Neural-network predictions for known or invented materials (not simulated directly):

According to ML-r2SCAN+rVV10 with HSE06 band edges, Cmcm TiSi2(010) on top of P63/mmc YSF(10-10) (remark: this method failed a lab check) has an electron barrier height of 0.56 eV.
According to ML-r2SCAN meta-GGA, a (103)-oriented surface of TlAcSb2 (I4/mcm) has a specific surface energy of 0.51 J m-2.
At the ML-HSE06 hybrid DFT level, Y3Hf(PO4)4 (Pm) shows a predicted electronic band gap of 1.70 eV.
According to ML-r2SCAN meta-GGA, amorphous C20Pd7Ta73 (2.515 g/cc) (remark: a learned potential made the glass) has a static dielectric constant of 17.8.
According to ML-r2SCAN meta-GGA, YFe3C (Pm-3m) has a ρ(300 K) of 37.0 μΩ cm.
According to ML-r2SCAN meta-GGA, the (100) surface of BaCo2GeO6 (P21) (from the bulk band edges) has an ionisation energy of 4.73 eV.
According to ML-r2SCAN+rVV10, Mn6H4BrPbPO2 (C2/c) has a m_e* of 1.58 m₀.
At the ML-r2SCAN meta-GGA level, crystalline Au3Cd/Al2O3 (remark: a learned potential made the glass) shows a W_sep (unrelaxed) of 0.62 J m-2.